Estimated by a model fitted to DFT

- V₃Sb(111) with a HfSiS(001) overlayer: ML-estimated r²SCAN+rVV10 work of separation 1.8 J/m²
- V₅Si₃(101) with an Au(100) overlayer: ML-estimated r²SCAN+rVV10 work of separation 3.3 J/m²
- Fe(110) on MoO2(100) (tugarinovite structure): ML-estimated r²SCAN+rVV10 (remark: this method has passed no lab check, and failed one on pairs that react) work of separation 2.6 J/m²
- ScGe(001) with a Nb₅Te₄(110) overlayer: ML-estimated r²SCAN+rVV10 work of separation 1.1 J/m²
- Fm-3m Al(111) on Fm-3m PbSe(110): ML-estimated r²SCAN+rVV10 (remark: this method failed a lab check: work of separation) work of separation 0.8 J/m²
- Ca₄As₂O(101) with a WC(10-10) overlayer: ML-estimated r²SCAN+rVV10 (remark: this method failed a lab check: work of separation) work of separation 1.6 J/m²
- La₂Sn₂O₇(100) with a Pd₇Se₂(001) overlayer: ML-estimated r²SCAN+rVV10 (remark: this method failed a lab check: work of separation) work of separation 1.7 J/m²
- K(110)/CaWO₄(112) stack: ML-estimated r²SCAN+rVV10 (remark: this method failed a lab check: a work of adhesion's change between two substrates) work of separation 0.6 J/m²